Learned estimates of DFT results for materials that may not exist (not first-principles results)

Calculations on Zn₃Zr₂Al₃ (Immm, #71) with ML-r2SCAN yield an ε2 at 1.25 eV excluding the intraband (Drude) term of 25.4.
Calculations on Pt₇RhLa₂P (Amm2, #38) with ML-r2SCAN yield an ε2 at 1.25 eV excluding the intraband (Drude) term of 36.5.
With ML-r2SCAN, we obtain for MgHfPt2Zn2 (P-3m1) an ε2 at 1.25 eV excluding the intraband (Drude) term of 18.6.
With ML-r2SCAN, we obtain for RuIrNi₂Cr₂ (R3̄, #148) an ε2 at 1.25 eV excluding the intraband (Drude) term of 56.2.
With ML-r2SCAN, we obtain for Ca3Ru2Si7 (Cmmm) an ε2 at 1.25 eV excluding the intraband (Drude) term of 26.9.
Calculations on Al₃MgHf₁₂ (P4/mmm, #123) with ML-r2SCAN yield an ε2 at 1.25 eV excluding the intraband (Drude) term of 39.7.
Calculations on Sn₂GaIn₈ (Immm, #71) with ML-r2SCAN yield an ε2 at 1.25 eV excluding the intraband (Drude) term of 61.
Calculations on AgIn₄ScCa₃As (Pmmm, #47) with ML-r2SCAN yield an ε2 at 1.25 eV excluding the intraband (Drude) term of 25.6.
With ML-r2SCAN, we obtain for In₃Pt₄Nb₂ (I4̄, #82) an ε2 at 1.25 eV excluding the intraband (Drude) term of 26.2.
Calculations on Rb2YCd17InPd2 (P1) with ML-r2SCAN yield an ε2 at 1.25 eV excluding the intraband (Drude) term of 34.9.
With ML-r2SCAN, we obtain for Sn₂Pd₅Pt (Immm, #71) an ε2 at 1.25 eV excluding the intraband (Drude) term of 42.2.
With ML-r2SCAN, we obtain for CuLa₂SiSe (P6₃/mmc, #194) an ε2 at 1.25 eV excluding the intraband (Drude) term of 15.9.
With ML-r2SCAN, we obtain for Ga₅ScLa₄ (P6/mmm, #191) an ε2 at 1.25 eV excluding the intraband (Drude) term of 37.2.
Calculations on ZnMoSi (P6₃/mmc, #194) with ML-r2SCAN yield an ε2 at 1.25 eV excluding the intraband (Drude) term of 17.8.
Calculations on ZnCu₄Mg₅ (Pmc2₁, #26) with ML-r2SCAN yield an ε2 at 1.25 eV excluding the intraband (Drude) term of 28.8.
With ML-r²SCAN+rVV10, we obtain for Sn₂Ag₆AsSe₃ (C2/m, #12) an ε2 at 1.25 eV excluding the intraband (Drude) term of 13.1.
With ML-r2SCAN, we obtain for Sc₃RuP₂Ga₃ (P6̄2m, #189) an ε2 at 1.25 eV excluding the intraband (Drude) term of 18.7.
Calculations on Au₁₂Sc₃Mg₆Y₂La (P4/mmm, #123) with ML-r2SCAN yield an ε2 at 1.25 eV excluding the intraband (Drude) term of 13.4.
Calculations on Cu₄In₅Al₄Sc₄Mg₅ (R3̄, #148) with ML-r2SCAN yield an ε2 at 1.25 eV excluding the intraband (Drude) term of 42.1.
Calculations on In₄Au₂Ca₃ (C2/m, #12) with ML-r2SCAN yield an ε2 at 1.25 eV excluding the intraband (Drude) term of 27.0.
Calculations on Ga₃Rh₂La (Cmcm, #63) with ML-r2SCAN yield an ε2 at 1.25 eV excluding the intraband (Drude) term of 28.5.
With ML-r2SCAN, we obtain for Ni₆LaGe₄ (P6̄m2, #187) an ε2 at 1.25 eV excluding the intraband (Drude) term of 24.6.
Calculations on Rh₄YGe₂ (P4₂/mnm, #136) with ML-r2SCAN yield an ε2 at 1.25 eV excluding the intraband (Drude) term of 35.9.
Calculations on Ni₃Ca₂Si₅ (C2/c, #15) with ML-r2SCAN yield an ε2 at 1.25 eV excluding the intraband (Drude) term of 27.6.
With ML-r2SCAN, we obtain for Ca4InV3 (Pmm2) an ε2 at 1.25 eV excluding the intraband (Drude) term of 22.3.
Calculations on CaMg2Ni (Cmcm) with ML-r2SCAN yield an ε2 at 1.25 eV excluding the intraband (Drude) term of 19.7.
With ML-r2SCAN, we obtain for Zn₆Au₅Pt (Immm, #71) an ε2 at 1.25 eV excluding the intraband (Drude) term of 7.7.
With ML-r2SCAN, we obtain for Al₄Sn₂Co (P4/mmm, #123) an ε2 at 1.25 eV excluding the intraband (Drude) term of 26.5.
With ML-r2SCAN, we obtain for Ho₅Si₃S (P6₃/mcm, #193) an ε2 at 1.25 eV excluding the intraband (Drude) term of 15.8.
With ML-r2SCAN, we obtain for Sn₂Pd₃Si (P6̄2m, #189) an ε2 at 1.25 eV excluding the intraband (Drude) term of 30.5.
Calculations on BaIr2 (Fd-3m) with ML-r2SCAN yield an ε2 at 1.25 eV excluding the intraband (Drude) term of 46.3.
Calculations on CuAuTeSe3 (R-3m) with ML-r²SCAN+rVV10 yield an ε2 at 1.25 eV excluding the intraband (Drude) term of 23.4.